Approximate values from a learned model for known or invented materials (not first-principles results):

With ML-r2SCAN, we obtain for Y0.69Te0.19B0.12OxNy glass (N/(N+O) = 0.39) (remark: a learned potential made the glass) a static k value of 20. With ML-r2SCAN, we obtain for Si0.15B0.3C0.48N0.07 glass (mass density 2.921 g cm⁻³) (remark: a learned potential made the glass) a static k value of 14. Calculations on amorphous Hf85Lu15 oxide with ML-r2SCAN (remark: a learned potential made the glass) yield a static k value of 18. With ML-r2SCAN, we obtain for Mg0.91Zr0.09O1.09 glass (remark: a learned potential made the glass) a static k value of 12. Calculations on Al0.61B0.31Ge0.08O1.54 glass with ML-r2SCAN (remark: a learned potential made the glass) yield a static k value of 7.0. Calculations on Zn0.45In0.44Hf0.11O1.33 glass with ML-r2SCAN (remark: a learned potential made the glass) yield a static k value of 16. Calculations on As13Nb14Si73 glass with ML-r2SCAN (remark: a learned potential made the glass) yield a static k value of 17. With ML-r2SCAN, we obtain for amorphous As21Sb30Se34Te15 (remark: a learned potential made the glass) a static k value of 28. With ML-r2SCAN, we obtain for Al0.52Si0.43P0.05O1.765 glass (remark: a learned potential made the glass) a static k value of 5.7. With ML-r2SCAN, we obtain for Ge0.75Ta0.25O2.125 glass (remark: a learned potential made the glass) a static k value of 8. With ML-r2SCAN, we obtain for Ge0.69Ta0.16Lu0.15O2.005 glass (remark: a learned potential made the glass) a static k value of 9. With ML-r2SCAN, we obtain for In0.47Si0.41Mg0.12O1.645 glass (remark: a learned potential made the glass) a static k value of 10. Calculations on amorphous Si89Sn11 oxynitride with 80% N with ML-r2SCAN (remark: a learned potential made the glass) yield a static k value of 9. With ML-r2SCAN, we obtain for amorphous Si78C22 oxynitride with 63% N (remark: a learned potential made the glass) a static k value of 7.0. Calculations on In0.53Zn0.41Nb0.06O1.355 glass with ML-r2SCAN (remark: a learned potential made the glass) yield a static k value of 16. With ML-r2SCAN, we obtain for As30S32Se38 glass (remark: a learned potential made the glass) a static k value of 9.